All values below are estimates from a machine-learned model of what the named method would give, not calculations or measurements. Some random noise has been added.

Property: neutral-pair binding energy; system: a pair of adjacent defects in Ge comprising the Ta-on-Ge substitution and interstitial Li; ML-HSE06 value: about 0.55 eV.
Question: For an extra S atom between lattice sites trapped by a vacancy decorated with three Ga on adjacent substitutional sites in Ge, what is the attachment energy (one extra neutral interstitial joining a neutral cluster, positive if bound) in ML-HSE06? Answer: 5.11 eV.
ML-HSE06 predicts the binding energy for an interstitial Nb atom paired with a single Mn atom replacing W at nearest-neighbour distance in WS2 (P63/mmc) (remark: all defects neutral) to be about 1.46 eV.
Next is the Ta(110)/rock salt-type TiN(001) stack with Mg at 1/2 monolayer coverage between the layers (remark: this method has passed no lab check, and failed one on pairs that react), where ML-r2SCAN+rVV10 puts the relaxed separation work (lower of the values for leaving the impurity on the film or on the substrate) at 1.7 J/m².
Modelling an interface between TaAl3 and Si(001) containing Ge on the Si sublattice (remark: an idealized interface) with ML-r2SCAN, one finds that the segregation energy (minimum dopant energy over interface sites minus its energy within the semiconductor) is -0.6 eV.
In the ML-r2SCAN description of an interface between Pt and Si(001) containing S at an interstitial site (remark: an idealized interface), the interfacial dopant segregation energy is -2.7 eV.
Note on the Ni(111)/HfO2(001) (baddeleyite structure) interface after the addition of an amount of S equivalent to 2/3 ML (remark: not checked against measurements): relaxed work of separation with ML-r2SCAN is 0.10 J/m2.
When the PtGe/Si(001) interface with a substitutional C atom (remark: an idealized interface) is treated with ML-r2SCAN, the bulk-to-interface segregation energy is -1.41 eV.
ML-HSE06 predicts the neutral binding energy (referenced to the two isolated neutral defects, positive if pairing is favoured) for a complex of the B-on-Ti substitution and Fe on the Ti sublattice at nearest-neighbour separation in rutile TiO2 to be 0.72 eV.
Our ML-r2SCAN+rVV10 estimate of the work of separation (relaxed separated slabs minus the joined interface, per unit area, with the impurity on its preferred side) for Pt-ended delafossite-type PtCoO2(0001) covered first with N at a dose of 2.9e14 cm^-2 and then with Fe(110) (remark: this method has passed no lab check, and failed one on pairs that react) is 5.26 J/m2.
